Compound; Symmetry; Method; Result
tetragonal YCu6Si2 (112) surface; P4/mmm; ML-r2SCAN; E_ads(H) from r2SCAN -0.42 eV
triclinic In8Hg4Se3S9 (22-1) surface; P-1; an ML model of the study of adsorption in HSE06 (starting from r2SCAN+rVV10's structures); HSE06-calculated oxygen adsorption energy ΔE_O 1.73 eV
tetragonal NbGa8FeCo4 (112) surface; P4/mmm; ML-RPBE; DFT-RPBE adsorption energy E_ads of S -1.52 eV
ζ-Ti4N3 (0001) surface; -; an ML model of the study of adsorption in HSE06+D4 (starting from r2SCAN's structures); adsorption energy of oxygen from HSE06 with the D4 dispersion correction -3.67 eV